At the ML-r2SCAN+rVV10 level, BiPdRh in F4̄3m shows a wavelength of the dip in R(λ) of 456 nm.